Estimated by a model fitted to DFT

Be2C (111) on SiC2N4 (111) by surrogate r²SCAN+rVV10 → work of separation 1.2 J/m²
I-42d MgGeAs2(110) on Fm-3m CaO(100) by surrogate r²SCAN+rVV10 → work of separation 0.5 J/m²
Au (001) in contact with YSi (111) (CrB structure) by surrogate r²SCAN+rVV10 (remark: this method has passed no lab check, and failed one on pairs that react) → work of separation 2.5 J/m²
YNi2 (110) on CdAs2O6 (10-10) by surrogate r²SCAN+rVV10 (remark: this method failed a lab check: work of separation) → work of separation 4 J/m²
MgGeAs2 (110) on CdSiAs2 (110) by surrogate r²SCAN+rVV10 → work of separation 1.4 J/m²
InGaSb2 (100) [zincblende (110)] on KMgF3 (110) by surrogate r²SCAN+rVV10 → work of separation 0.4 J/m²
Zr5Te6 (10-11) on Os (10-10) by surrogate r²SCAN+rVV10 → work of separation 2.6 J/m²
P-6m2 ZrTe(10-10) on P63/mmc LaSeF(10-14) by surrogate r²SCAN+rVV10 (remark: this method failed a lab check: work of separation) → work of separation 0.4 J/m²
TiSi2 (010) (Fddd) on hexagonal BN (0001) by surrogate r²SCAN+rVV10 (remark: this method failed a lab check: work of separation) → work of separation 0.3 J/m²
C2/c BiO2(100) on Pmc21 AlInN2(100) [wurtzite (11-20)] by surrogate r²SCAN+rVV10 → work of separation 1.7 J/m²
LaMg2 (111) on PrAlO3 (0001) by surrogate r²SCAN+rVV10 (remark: this method failed a lab check: work of separation) → work of separation 1.4 J/m²
Fm-3m ThGe(100) on Cmcm YBO3(100) by surrogate r²SCAN+rVV10 (remark: this method failed a lab check: work of separation) → work of separation 1.2 J/m²
Ni3S2 (21-31) on YIr2 (111) by surrogate r²SCAN+rVV10 → work of separation 2.6 J/m²
hexagonal Co (10-10) on LaRu2 (111) by surrogate r²SCAN+rVV10 → work of separation 3 J/m²
NdPt2 (110) on rhombohedral LaAlO3 (10-14) by surrogate r²SCAN+rVV10 (remark: this method failed a lab check: work of separation) → work of separation 2.1 J/m²
Pd (111) on Sn (110) by surrogate r²SCAN+rVV10 → work of separation 3.1 J/m²